Q: What does ML-PBE0, of the electrons alone, at long wavelengths give for YZn2Hf2F15 (space group R3c)?
A: The birefringence is 0.007.

Task: estimate the ML-HSE06 result for Y3Cd2Sb3O14 (space group R-3m).
Answer: birefringence 0.005

Q: What does ML-HSE06 give for Ba8Sn4Se9S3F8 (space group P1)?
A: The birefringence is 0.147.

Q: What does ML-r²SCAN give for Ba3Nb2O2(TaO4)4 (space group P-1)?
A: The birefringence is 0.128.

Task: estimate the ML-HSE06 result for calcium hexafluorozirconate (CaZrF6) (space group Cmme).
Answer: birefringence 0.021

Q: What does ML-r2SCAN+U and HSE06 give for AlMoO3 (space group P2_1/m)?
A: The birefringence is 0.189.

Task: estimate the ML-HSE06, of the electrons alone, at long wavelengths result for Tl3As4OCl6F7 (space group P1).
Answer: birefringence 0.092

Q: What does ML-r2SCAN and r2SCAN+rVV10 give for Rb3La2Cl9 (space group P2_1/c)?
A: The birefringence is 0.023.

Q: What does ML-HSE06 give for Mg2GaNbO6 (space group R3)?
A: The birefringence is 0.044.

Q: What does ML-r2SCANh, of the electrons alone, at long wavelengths give for zinc gallium selenide (ZnGa2Se4) (space group Fd-3m)?
A: The birefringence is 0.000.

Q: What does ML-r²SCAN give for sodium ditungstate (Na2W2O7) (space group Ima2)?
A: The birefringence is 0.179.

Task: estimate the ML-r2SCAN and r2SCAN+rVV10 result for Ba2Al4Zn4Se3S9 (space group C2).
Answer: birefringence 0.042

Q: What does ML-HSE06 give for K2Hg2PdCl8 (space group C2/m)?
A: The birefringence is 0.198.

Task: estimate the ML-PBE0, of the electrons alone, at long wavelengths result for Ac2O(CN2)2 (space group C2/c).
Answer: birefringence 0.273

Q: What does ML-HSE06 give for YSeBr (space group Pmmn)?
A: The birefringence is 0.309.

Q: What does ML-HSE06 give for reznitskyite (CaMg(VO4)F)?
A: The birefringence is 0.041.

Q: What does ML-r²SCAN give for AgMgPS4 (space group Pna21)?
A: The birefringence is 0.072.

Task: estimate the ML-r2SCAN and HSE06 result for CsAcTa2O7 (space group P1).
Answer: birefringence 0.118

Task: estimate the ML-HSE06 result for Na4U7SCl13 (space group R-3).
Answer: birefringence 0.387

Task: estimate the ML-r2SCAN+U and HSE06 result for Ca2MoTeO6 (space group Pbcn).
Answer: birefringence 0.120

Task: estimate the ML-HSE06 result for Rb2SiS3 (space group P-1).
Answer: birefringence 0.124

Q: What does ML-HSE06 give for La2Sr(SeO3)4 (space group P21/c)?
A: The birefringence is 0.062.

Q: What does ML-HSE06 give for CaHf(PO4)2 (space group C2/m)?
A: The birefringence is 0.048.

Task: estimate the ML-HSE06 result for Cs2Gd6N2Po7 (space group C2/m).
Answer: birefringence 0.319

Task: estimate the ML-r2SCAN+U and HSE06 result for Mg6Ti2O9 (space group C2/m).
Answer: birefringence 0.109

Q: What does ML-r2SCAN+U give for LaCoSO6 (space group P-31c)?
A: The birefringence is 0.146.

Q: What does ML-HSE06 give for Ba3Y2Hf2Si16N28 (space group P3m1)?
A: The birefringence is 0.020.

Q: What does ML-HSE06 give for CsYTa3InO11 (space group C2)?
A: The birefringence is 0.103.

Task: estimate the ML-r²SCAN result for Gd3TiO6 (space group Ia-3).
Answer: birefringence 0.007

Q: What does ML-r2SCANh, of the electrons alone, at long wavelengths give for SrZnGaC2N5 (space group I4/mcm)?
A: The birefringence is 0.308.

Task: estimate the ML-r2SCANh, of the electrons alone, at long wavelengths result for CdTi3O7 (space group R3).
Answer: birefringence 0.122

Task: estimate the ML-r2SCAN+U and HSE06 result for Co2Pt3O8 (space group C2/m).
Answer: birefringence 0.421